{"formula": "C2H3F2NO", "sg": "P21/c, #14", "xc": "ML-r2SCAN+rVV10", "hole mass [m_e]": 9.8}
{"formula": "ordered Ba0.6Ca0.4AgP", "sg": "P1, #1", "xc": "ML-r2SCAN+rVV10", "hole mass [m_e]": 0.36}
{"formula": "AcBiTeO6", "sg": "P-31c, #163", "xc": "ML-r2SCAN+U", "hole mass [m_e]": 1.83}
{"formula": "Ba2MoO5", "sg": "Pnma, #62", "xc": "ML-r2SCAN", "hole mass [m_e]": 5.5}
{"formula": "Na2N2O3·H2O", "sg": "Pbcm, #57", "xc": "ML-r2SCAN", "hole mass [m_e]": 5.8}
{"formula": "BAlI6", "sg": "C2, #5", "xc": "ML-r2SCAN+rVV10", "hole mass [m_e]": 2.09}
{"formula": "NaTi2I6", "sg": "P21/c, #14", "xc": "ML-r2SCAN+U", "hole mass [m_e]": 6.7}
{"formula": "CoBi2O4", "sg": "Imma, #74", "xc": "ML-r2SCAN+U", "hole mass [m_e]": 2.09}
{"formula": "Sr15TiSe17", "sg": "Pmm2, #25", "xc": "ML-r2SCAN+rVV10", "hole mass [m_e]": 1.53}
{"formula": "KGaSi3O8", "sg": "Ima2", "xc": "ML-r2SCAN", "hole mass [m_e]": 6.7}
{"formula": "CsRb2KRu2O5", "sg": "Cm, #8", "xc": "ML-r2SCAN", "hole mass [m_e]": 17.9}
{"formula": "H18C20N2O6F", "sg": "C2", "xc": "ML-r2SCAN+rVV10", "hole mass [m_e]": 14.7}
{"formula": "CsCuNpS3", "sg": "Cmcm, #63", "xc": "ML-r2SCAN+rVV10", "hole mass [m_e]": 2.91}
{"formula": "YSc2Ag3P6Se18", "sg": "Pc, #7", "xc": "ML-r2SCAN+rVV10", "hole mass [m_e]": 2.31}
{"formula": "NaNbCl4O", "sg": "I4/mmm", "xc": "ML-r2SCAN+rVV10", "hole mass [m_e]": 2.61}
{"formula": "Li3InBi2O6", "sg": "C2/m, #12", "xc": "ML-r2SCAN", "hole mass [m_e]": 1.37}
{"formula": "Y12H28N4O2As2", "sg": "P-1, #2", "xc": "ML-r2SCAN+rVV10", "hole mass [m_e]": 2.60}
{"formula": "C14H13N3Sr", "sg": "P21", "xc": "ML-r2SCAN+rVV10", "hole mass [m_e]": 7.2}
{"formula": "C16H15Zr3", "sg": "P-1", "xc": "ML-r2SCAN+rVV10", "hole mass [m_e]": 7.7}
{"formula": "CoMnSiO4", "sg": "Pnma, #62", "xc": "ML-r2SCAN+U", "hole mass [m_e]": 6.0}
{"formula": "Sr4BaAu2O8", "sg": "I222, #23", "xc": "ML-r2SCAN", "hole mass [m_e]": 2.28}
{"formula": "cadmium pyroniobate", "sg": "Ima2, #46", "xc": "ML-r2SCAN", "hole mass [m_e]": 2.81}
{"formula": "BaSb2O4", "sg": "C2/m, #12", "xc": "ML-r2SCAN", "hole mass [m_e]": 1.96}
{"formula": "Lu3Ga5O12", "sg": "Ia-3d", "xc": "ML-r2SCAN", "hole mass [m_e]": 5.8}